ML estimates:

ML-HSE06 run on YbAgP (P63/mmc, #194) finished: predicted band gap = 0.0 eV
ML-evGW0 run on CeTiO4 (I41/amd, #141) finished: predicted band gap = 4.1 eV
ML-HSE06 run on Nd2Ni2Al (Immm, #71) (remark: 4f levels left out) finished: predicted band gap = 0.0 eV
ML-HSE06 run on Ca2P2Se6 (R-3, #148) finished: predicted band gap = 3.1 eV
ML-HSE06 run on ScPtS6 (P-1, #2) finished: predicted band gap = 0.2 eV
ML-HSE06 run on Cs8Rb2AgCu4Nb4AsS20 (C2, #5) finished: predicted band gap = 1.9 eV
ML-HSE06 run on KAg2TlF6 (R3, #146) finished: predicted band gap = 2.4 eV
ML-HSE06 run on BeCdSn2As4 (P-3m1) finished: predicted band gap = 0.0 eV
ML-HSE06 run on Sr4InSe2 (I41/amd) finished: predicted band gap = 0.0 eV
ML-HSE06 run on CuInZrTe3 (P21/m, #11) finished: predicted band gap = 0.3 eV
ML-HSE06 run on Ba2MgAl3Cr7N13 (I-4, #82) finished: predicted band gap = 0.3 eV
ML-GW (G0W0 from r2SCAN) run on LaHoS3 (Pnma, #62) (remark: 4f levels left out) finished: predicted band gap = 2.6 eV
ML-HSE06 run on Na3Cu3Te4Se4 (P-3, #147) finished: predicted band gap = 0.5 eV
ML-GW (G0W0 from r2SCAN) run on NaGa3(N3)N3 (Pmn21, #31) finished: predicted band gap = 3.8 eV
ML-HSE06 run on TiOsCu (P63/mmc, #194) finished: predicted band gap = 0.0 eV
ML-HSE06 run on Al8Fe3Ge3 (R-3m) finished: predicted band gap = 0.0 eV